Cu host with P solute at T = 700 K
functional: ML-r²SCAN
free energy of grain boundary segregation: -0.85 eV

Co host with In solute at T = 450 K
functional: ML-r²SCAN
free energy of grain boundary segregation: -0.68 eV

Ni host with F solute at T = 600 K
functional: ML-r²SCAN
free energy of grain boundary segregation: -1.45 eV

Fe in Pt at 700 K
functional: ML-r²SCAN
free energy of grain boundary segregation: 0.09 eV

Mo host with Cd solute at T = 550 K
functional: ML-r²SCAN
free energy of grain boundary segregation: -1.01 eV

Ti host with Sr solute at T = 700 K
functional: ML-r²SCAN
free energy of grain boundary segregation: -0.48 eV

Au host with B solute at T = 550 K
functional: ML-r²SCAN
free energy of grain boundary segregation: -0.25 eV

Cu host with I solute at T = 450 K
functional: ML-r²SCAN
free energy of grain boundary segregation: -1.31 eV

Cu host with In solute at T = 900 K
functional: ML-r²SCAN
free energy of grain boundary segregation: -0.54 eV

Al host with I solute at T = 550 K
functional: ML-r²SCAN
free energy of grain boundary segregation: -1.79 eV

Cu host with Li solute at T = 650 K
functional: ML-r²SCAN
free energy of grain boundary segregation: -0.24 eV

Te in Ir at 850 K
functional: ML-r²SCAN
free energy of grain boundary segregation: -1.30 eV

Ag host with Mn solute at T = 650 K
functional: ML-r²SCAN
free energy of grain boundary segregation: -0.01 eV

Ag host with Y solute at T = 550 K
functional: ML-r²SCAN
free energy of grain boundary segregation: -0.42 eV

Al host with Y solute at T = 450 K
functional: ML-r²SCAN
free energy of grain boundary segregation: -0.95 eV

Au host with Cr solute at T = 550 K
functional: ML-r²SCAN
free energy of grain boundary segregation: -0.10 eV